Estimated by a model fitted to DFT

Task: estimate the estimated r2SCAN+rVV10 result for KO(010) [Cmce] deposited on OsSb2(101) [Pnnm].
Answer: work per unit area to separate the interface into two free surfaces 0.85 J/m2

Task: estimate the estimated r2SCAN+rVV10 result for HfSiS(001) [P4/nmm] deposited on LaPt2(100) [Fd-3m].
Answer: work per unit area to separate the interface into two free surfaces 1.39 J/m2